# Surrogate-model predictions for real and hypothetical materials (not calculations)

formula; symmetry; system; method; remark; result
Ti3Pd5; P4/mmm; Pd and Ti on each other's sites, charge: 0; ML-r2SCAN; -; energy to exchange two nearby atoms 0.82 eV
a-ZrO2 with a LuTa metal gate; -; -; ML-r2SCAN; "a learned potential made the glass; this method failed a lab check"; effective work function 3.58 eV
amorphous Zn61W20Ge15Ag4 oxide; -; -; ML-r2SCAN+rVV10; a learned potential made the glass; Young's modulus 68 GPa
S6HGa5; Cmmm; (221) surface; ML-r2SCAN; -; surface energy 0.15 J/m²
CsLiZnO2; I-4m2; -; ML-G0W0 with spin-orbit coupling; -; predicted band gap 4.76 eV
interface of CdMgSe (Cd content 6.25%) with Hg0.125Cd0.25Mg0.625Te, strained to InSb (110); -; -; ML-HSE06 + spin-orbit coupling; this method failed a lab check; electron barrier from the first layer into the second 0.37 eV
Nb/ZnS(001) Schottky contact; -; -; ML-r2SCAN; -; interface energy -0.11 J/m²
Co6CuNi3Te4; P4mm; neutral missing Te atom (V_Te), Te-rich; ML-r2SCAN+rVV10; -; defect formation energy 2.41 eV
amorphous Zn52In22Sn15Ga11 oxide; -; -; ML-r2SCAN+rVV10; a learned potential made the glass; density 6.11 g/cm³
Sr4Cu2B3; C2/m; -; ML-r2SCAN; -; predicted band gap 0.00 eV
Ni(001) deposited on wolframite-structured InTaO4(010); -; -; ML-r2SCAN+rVV10; this method failed a lab check; work of separation 1.84 J/m²
Ba3Ni4In2; C2/m; -; ML-r2SCAN; -; predicted band gap 0.00 eV